Estimates, from a fitted model

# ML-estimated band gap [eV]; ML-estimated fusion temperature [kelvin]; ML-estimated volume per atom [Å³]; ML-estimated heat conductivity [W/(m K)]
ReSeTe is 0.80 1631 23 6.6
TiBiBr0.1Cl0.9O3 is 2.79 1215 15.8 1.13
TlHf3KN3Cl7 is 2.97 1020 23 1.21
Si20Ru12Ni4O63 is 1.89 1535 11.2 5.0
BaCu2Ge0.22Sn0.78Se4 is 1.60 1122 26 0.72
Ca2MoS5 (#12) is 2.00 1298 23 1.85
Cs2BaCdSb2 is 0.75 1036 41 0.51
Fe2Sr3O5I2 is 1.84 1575 18.2 3.30
KGe0.96Sn0.04AuS3 is 2.45 874 25 0.76
Ir3Y6NaO17 is 0.88 1803 12.4 3.16
Hf0.05Zr0.95O2 is 5.29 2731 11.4 5.6
Ga13Rb9S24 is 3.42 1127 26 1.65
ReCrSr2S6 is 0.72 1515 21 1.33
FePO is 0.51 1529 10.9 14.4
Ba3Te3Mo2O18 is 3.17 1378 14.7 1.71
B0.06Nd1.94O3 is 4.89 2401 15.6 2.45
AgAl0.14Ga0.86O2 is 2.61 1555 12.2 4.04
Sm0.85Y0.15CoO2.982 is 1.25 2028 10.7 3.56
NiSeO4·5H2O is 4.59 535 9.0 1.78
SbTeCo is 0.26 1258 21 5.4
Sn0.96In0.04S is 1.09 1062 25 1.18
AgYBa2O6 is 1.89 1886 15.0 2.59
W4Zn6Ba3N14 is 2.38 1593 14.8 3.17
Ba7Ta3GeSbO14 is 2.25 1844 17.8 1.30